Estimated by a model fitted to DFT

Q: What does estimated HSE06 give for F on O's site next to Mg on Sn's site in rutile SnO2 [P42/mnm] (remark: shallow levels aren't counted)?
A: The E(+1/0) - E_VBM is 0.63 eV.

Task: estimate the ML-HSE06 result for the B-Sn pair (B_Al–Sn_Al) in wurtzite AlN (remark: shallow levels aren't counted).
Answer: E(+2/+1) - E_VBM 0 eV

Task: estimate the ML-estimated HSE06 result for the Sn-W pair (Sn_Al–W_Al) in alpha-Al₂O₃ [R-3c, No. 167].
Answer: pair binding energy (energy released on pairing) for Sn_Al (q = +1) + W_Al (q = 0) ⇌ (Sn_Al–W_Al) (q = +1) 0.17 eV

Q: What does surrogate HSE06 give for the Ta-Ta pair (Ta_B–Ta_B) in hexagonal BN?
A: The pair binding energy (energy released on pairing) for Ta_B (q = 0) + Ta_B (q = 0) ⇌ (Ta_B–Ta_B) (q = 0) is 1.61 eV.

Q: What does ML-HSE06 give for C on O's site next to W on Hf's site in HfO2 [Pca21]?
A: The pair binding energy (energy released on pairing) for E_F = E_v + E_g/2 is 2.72 eV.

Task: estimate the ML-predicted r2SCAN result for Ti migration by the interstitial mechanism in SiC [F-43m] (3C, charge +1).
Answer: migration barrier 2.35 eV

Q: What does surrogate HSE06 give for the Re-vacancy pair (Re_Al–Vac_Al) in zincblende AlAs (remark: shallow levels aren't counted)?
A: The E(−1/−2) - E_VBM is 1.38 eV.

Q: What does ML-HSE06 give for La migration by the vacancy mechanism in C [Fd-3m] (diamond-cubic, on C's site, paired with a vacancy of C, charge -2)?
A: The migration barrier is 8.78 eV.